Formula, Functional, Result
ScS(100)/NiAl(111), ML-r2SCAN+rVV10, ΔΦ (ScS relative to NiAl) -1.70 eV
NiSi2(111)/TiSe(10-10), ML-r2SCAN+rVV10, ΔΦ (NiSi2 relative to TiSe) 0.71 eV
Pt2Si(101)/TaP(001), ML-r2SCAN+rVV10, ΔΦ (Pt2Si relative to TaP) 0.56 eV
fcc Co(110)/V2C(110), ML-r2SCAN+rVV10, ΔΦ (Co relative to V2C) 0.86 eV
BaPd(010)/ScSb(100), ML-r2SCAN+rVV10, ΔΦ (BaPd relative to ScSb) -2.08 eV
Cs(110)/ZrMo2(111), ML-r2SCAN+rVV10, ΔΦ (Cs relative to ZrMo2) -2.50 eV
LiTl(110)/Sb(0001), ML-r2SCAN+rVV10, ΔΦ (LiTl relative to Sb) -0.61 eV
Li(100)/Co2MnSi(111), ML-r2SCAN+rVV10, ΔΦ (Li relative to Co2MnSi) -1.10 eV
PrHg(110)/TaSi2(0001), ML-r2SCAN+rVV10, ΔΦ (PrHg relative to TaSi2) -0.94 eV
Fddd TiGe2(010) on P63/mmc Ta2AlC(0001), ML-r2SCAN+rVV10, ΔΦ (TiGe2 relative to Ta2AlC) -0.46 eV
SrNbO3(010)/HgPo(100), ML-r2SCAN+rVV10, ΔΦ (SrNbO3 relative to HgPo) -2.70 eV
"Y5Si3(0001)/monoclinic MoO2(10-1), lattice match 2", ML-r2SCAN+rVV10, ΔΦ (Y5Si3 relative to MoO2) -2.33 eV
"Ag(100)/Ti5Al2C3(0001), lattice match 2", ML-r2SCAN+rVV10, ΔΦ (Ag relative to Ti5Al2C3) -0.50 eV
I4/mmm TiGa3(101) on Fm-3m Ca(100), ML-r2SCAN+rVV10, ΔΦ (TiGa3 relative to Ca) 1.67 eV
Ru(10-11)/YGe3(001), ML-r2SCAN+rVV10, ΔΦ (Ru relative to YGe3) 0.86 eV
Cu2SnTe3(010)/YCu5(10-10), ML-r2SCAN+rVV10, ΔΦ (Cu2SnTe3 relative to YCu5) 0.99 eV
"Sc5Si3(0001)/MnIr(110), lattice match 3", ML-r2SCAN+rVV10, ΔΦ (Sc5Si3 relative to MnIr) -1.58 eV
HfRu(110)/TaN(10-10) (P-62m), ML-r2SCAN+rVV10, ΔΦ (HfRu relative to TaN) 0.32 eV
ScAs(100)/HfN(100), ML-r2SCAN+rVV10, ΔΦ (ScAs relative to HfN) 2.18 eV
Zr2Si(101)/PrPt2(110), ML-r2SCAN+rVV10, ΔΦ (Zr2Si relative to PrPt2) -0.43 eV
TiB(210)/Nb3Au(110), ML-r2SCAN+rVV10, ΔΦ (TiB relative to Nb3Au) 0.16 eV
"Na(111)/Hf3Al3C5(0001), lattice match 2", ML-r2SCAN+rVV10, ΔΦ (Na relative to Hf3Al3C5) -0.73 eV
Li(100)/YB2(10-11), ML-r2SCAN+rVV10, ΔΦ (Li relative to YB2) -0.20 eV
Co2AlSi2(0001)/TiSi(110), ML-r2SCAN+rVV10, ΔΦ (Co2AlSi2 relative to TiSi) 0.97 eV
R32 Ni3S2(10-11) on Fddd TiSi2(111), ML-r2SCAN+rVV10, ΔΦ (Ni3S2 relative to TiSi2) 0.14 eV
W2C(010)/Hf(0001), ML-r2SCAN+rVV10, ΔΦ (W2C relative to Hf) 0.09 eV
Co2FeGa(100)/Th(100), ML-r2SCAN+rVV10, ΔΦ (Co2FeGa relative to Th) 0.68 eV
Imma BaAg2(011) on Fm-3m Al(100), ML-r2SCAN+rVV10, ΔΦ (BaAg2 relative to Al) -2.07 eV
Hf3Al3C5(0001)/TiSi(001), ML-r2SCAN+rVV10, ΔΦ (Hf3Al3C5 relative to TiSi) -0.87 eV
PrH2(111)/CoSi2(111), ML-r2SCAN+rVV10, ΔΦ (PrH2 relative to CoSi2) -2.44 eV
Ni3S2(10-11)/Cu3Ge(001), ML-r2SCAN+rVV10, ΔΦ (Ni3S2 relative to Cu3Ge) 0.01 eV
"YGe(001)/Ti3O(0001), lattice match 2", ML-r2SCAN+rVV10, ΔΦ (YGe relative to Ti3O) -1.36 eV